Machine-learning estimates for possibly hypothetical materials (not first-principles results)

Formula  Space group  Method  Remark  Result
Sr5Ru4ZrO15  C2/m  ML-HSE06  -  density 6.24 g/cm³
Ni2SbSe3  R-3m  ML-r2SCAN+rVV10  -  specific heat at constant volume at 298 K 0.298 kJ/(kg K)
B4Ca2RhSi4  Fmmm, No. 69  ML-r²SCAN  -  universal anisotropy index A^U 0.65
a-Nb–Si–La–O (21.9 at.% Nb, 6.3 at.% Si, 1.8 at.% La and 70 at.% O)  -  ML-r2SCAN+rVV10  a learned potential made the glass  average bond length 1.942 Å